According to ML-r2SCAN meta-GGA, Sc3NiIn5 [P-62m, No. 189] has a transport spin polarization Pt of -1 %.